# Approximate values from a learned model for materials that may not exist

We ran ML-r2SCAN on Sr2Ca9HgO12 in P4/mmm and found that its shear modulus G is 67 GPa.
When a-In56Te32S12 (at.%) is calculated with ML-r2SCAN (remark: a learned potential made the glass), the DC dielectric constant is 29.3.
When an isolated Au impurity in fcc Al is calculated with ML-r2SCAN, the impurity solution energy relative to its pure element is -0.47 eV.
We ran ML-r2SCAN+rVV10 on R-3c LaAlO3(11-20) on Cmcm TlI(010) (remark: this method failed a lab check) and found that its work of separation (WoS) is 0.48 J/m².
When Mg2Sc6Ti5V6N16 in I4/mmm is calculated with ML-r2SCAN, the B_0 is 224 GPa.
We ran ML-r2SCAN on Zr in Au at 550 K and found that its ΔG_seg (bulk → GB) is -0.21 eV.
When KInP in C2/m is calculated with ML-r2SCAN, the effective hole mass is 0.84 m₀.
We ran ML-r2SCAN on a neutral O vacancy in SrMn2O3 in Immm (O-rich) and found that its energy of formation is 5.11 eV.